Learned estimates of DFT results for real and hypothetical materials (not calculations)

Q: What does ML-GW (G0W0 from r2SCAN) give for trigonal TiSi<sub>2</sub>Te [P-3m1]?
A: The estimated E<sub>gap</sub> is 0.35 eV.

Task: estimate the ML-HSE06 result for KClO4·2H2O [P-1].
Answer: estimated E<sub>gap</sub> 7.58 eV

Task: estimate the ML-HSE06 result for trigonal PbCoReO<sub>6</sub> [P312].
Answer: estimated E<sub>gap</sub> 1.69 eV

Q: What does ML-HSE06 give for monoclinic Ni<sub>6</sub>OI<sub>11</sub> [Cm]?
A: The estimated E<sub>gap</sub> is 0.89 eV.